Estimated by a model fitted to DFT

[ML-predicted r²SCAN+rVV10] InGaN2 (100) [Pmc21] [wurtzite (11-20)] covered by TlBr (100) [Pm-3m]: work of separation = 0.7 J/m²
[ML-predicted r²SCAN+rVV10] GaAs (110) [F-43m] covered by NbFeSb (100) [F-43m]: work of separation = 1.6 J/m²
[ML-predicted r²SCAN+rVV10] RbLaSe2 (0001) [R-3m] covered by Ga4GeO8 (20-1) [C2/m]: work of separation = 0.5 J/m²
[ML-predicted r²SCAN+rVV10] Pm-3m TiIr3(110) on R-3 BiI3(01-12) (remark: this method failed a lab check: work of separation): work of separation = 2 J/m²
[ML-predicted r²SCAN+rVV10] BaHCl (101) [P4/nmm] covered by Pd7Se4 (010) [P21212] (remark: this method failed a lab check: work of separation): work of separation = 0.9 J/m²
[ML-predicted r²SCAN+rVV10] WSi2 (101) [I4/mmm] covered by FeNi3 (111) [Pm-3m]: work of separation = 4.4 J/m²
[ML-predicted r²SCAN+rVV10] PdSi (011) [Pnma] covered by NbAs2 (20-1) [C2/m]: work of separation = 1.9 J/m²
[ML-predicted r²SCAN+rVV10] La2O2Te (101) [I4/mmm] covered by MoSi2 (101) [I4/mmm] (remark: this method failed a lab check: work of separation): work of separation = 0.7 J/m²
[ML-predicted r²SCAN+rVV10] SiO2 (101) [I-42d] covered by Ta2Ni (110) [I4/mcm] (remark: this method failed a lab check: work of separation): work of separation = 3.3 J/m²
[ML-predicted r²SCAN+rVV10] Sb2Te (0001) [P-3m1] covered by Pb (111) [Fm-3m]: work of separation = 0.5 J/m²
[ML-predicted r²SCAN+rVV10] GaGeTe (0001) [R-3m] covered by ZrS2 (0001) [P-3m1]: work of separation = 0.3 J/m²
[ML-predicted r²SCAN+rVV10] V3B4 (110) [Immm] covered by ThSe (100) [Fm-3m]: work of separation = 2.6 J/m²